At the ML-r2SCAN with HSE06 band edges level, a N substitutional on Se (N_Se) in AgZn₂GaSe₄ (I4̄2m, no. 121) (remark: further charges may be stable) shows an acceptor ionization energy (0/-) of 0.1 eV.